Estimates, from a fitted model

# ML-estimated Debye temperature [kelvin]; ML-estimated Young's modulus [gigapascals]; ML-estimated thermal conductivity κ [W/(m K)]; ML-estimated volume per atom [Å³ per atom]; ML-estimated melting point [K]
MnCoBi3 is 120 35.0 5.2 24 760
LaSrBaS4 is 250 66 1.03 27 1747
NdSc0.72Ir0.18P is 300 120 2.73 22 1920
Ca0.97Eu0.03I2 is 140 20.5 1.45 41 1048
SrTm10Sb5Sn4 is 220 91 9.1 27 1965
ScNi2Al0.94Sn0.06 is 420 161 33.6 13.9 1631
YMg2Pb is 260 78 27.0 25 1266
Ni0.5B1.5Pt is 340 216 15.1 9.8 1352
Bi16La6Zn is 140 53 8.2 31 1123
ZrAlSn is 350 153 18.4 20 1706
NdGa0.28Al0.72Ge is 370 124 2.49 22 1560
Ba2CdSb2 is 180 47.1 0.82 37 1320
Co7Ge3 is 390 195 11.4 11.6 1287
Fe3.9Rh6.1 is 400 238 38.6 13.4 1768
HfTiGe is 350 199 16.9 17.8 2272
EuDyCH2O2 is 330 94 2.71 12.4 1257
Ba2PrIrO6 is 340 133 2.01 15.3 2173
Cr0.27Ru0.73 is 490 369 31.3 13.4 1969
V0.88Si0.12 is 490 210 12.9 13.4 2028
Ge2SiO4 is 380 74 3.30 14.6 990
TbCoAl is 310 112 9.8 18.3 1391
Pr0.245Nd0.735Sb0.81Te1.21 is 210 78 8.4 30 1692
TbFePO (P4/nmm) is 380 156 4.47 15.0 1915
LaCu2Ga2S2O4 (I4/mmm) is 360 126 2.37 14.2 1473